# Surrogate-model predictions (not simulated directly)

ML-r2SCAN+rVV10 with HSE06 band edges run on magnesium iodide (0001) deposited on titanium dioxide (110) (P4₂/mnm) finished: valence offset (film less substrate) = 1.43 eV
ML-DFT-HSE06 run on SrSi21B7As36 [I-42d] finished: predicted band gap = 0.00 eV
ML-r2SCAN+rVV10 run on KErTe₂(10-14) on top of titanium nitride (100), coincidence cell 2 (remark: this method failed a lab check) finished: work of separation = 0.69 J/m²
ML-DFT-r2SCAN run on Hf [Im-3m], dilute Zn solute finished: heat of solution from its element = -0.04 eV
ML-r2SCAN+rVV10 run on non-crystalline TaBiOx (Ta:Bi = 70:30) (remark: a learned potential made the glass) finished: Young's modulus = 76 GPa
ML-r2SCAN+rVV10 run on amorphous Sb35Ge2Te63 (remark: a learned potential made the glass) finished: Young's modulus = 20.6 GPa
ML-r2SCAN with HSE06's shift run on amorphous Sb75Al4Se21 (remark: a learned potential made the glass; this method failed a lab check) finished: predicted Tauc gap = 0.30 eV
ML-DFT-HSE06 run on Mg2Mn9GeF24 [C2/m] finished: energy of formation = -2.97 eV/atom